Properties predicted by machine learning for real and hypothetical materials (not simulated directly)

With ML-PBEsol, we obtain for MnCa3Ga4 (space group P4/mmm) a resistivity at 300 K of 28.8 μΩ cm.

Calculations on NaAg2SbS4 (space group I-4) with ML-DD-RSH-CAM with spin-orbit coupling yield a predicted band gap of 2.27 eV.